Neural-network predictions for real and hypothetical materials.

According to ML-HSE06, the (101) surface of Sr₃Ti₂O₅F₄ in I4/mmm (from the bulk band edges) has an ionization potential of 6.1 eV.
At the ML-r²SCAN+rVV10 level, 52.7Y₂O₃-47.3TiO₂ glass (mol%) (remark: a learned potential made the glass) shows an energy of formation of -3.7 eV/atom.
According to ML-r²SCAN+rVV10, the (101̄) surface of Y₂Mg₃P₄ in P2₁/c has a surface formation energy of 1.0 J/m^2.
At the ML-r²SCAN+rVV10 and PBEsol+U level, FeAl₂Te₄ in R3̄m shows a static dielectric constant ε0 of 12.
According to ML-r²SCAN+U, MgRhTeO₆ in P3̄1c has an effective mass of holes of 4 m0.
At the ML-r²SCAN level, CsCu3TiSe4 in P2 shows a compression modulus of 26 GPa.
At the ML-r²SCAN+rVV10 with HSE06 band edges level, tetragonal Pt₂Si(112)/orthorhombic Te₂SO₇(110) (remark: this method failed a lab check) shows an n-type Schottky barrier of 2.4 eV.
According to ML-r²SCAN, the (151) surface of CaS2Sb in Cmcm has a surface formation energy of 0.3 J/m^2.
According to ML-r²SCAN, V₂As₂O₇ in I4₁md has an electron effective mass m* of 6 m0.
At the ML-r²SCAN+rVV10 with HSE06 band edges level, orthorhombic MgSiN₂(010)/4H SiC(101̄0), fit 2 shows a valence band offset of MgSiN₂ with respect to SiC of -1.2 eV.
According to ML-r²SCAN with HSE06 band edges, the Ta₂Si–diamond(110) interface (remark: this method failed a lab check) has an n-type Schottky barrier of 4.4 eV.
At the ML model of a dielectric-dependent hybrid+SOC level, the β-(ScₓGa₁₋ₓ)₂O₃ (x = 0.25)–β-Al₁.₂₅In₀.₅Ga₀.₂₅O₃ heterointerface, (001) orientation, at the in-plane lattice constant of β-Ga₂O₃ (remark: this method failed a lab check) shows a valence band offset of β-Sc₀.₅Ga₁.₅O₃ with respect to β-Al₁.₂₅In₀.₅Ga₀.₂₅O₃ of 0.1 eV.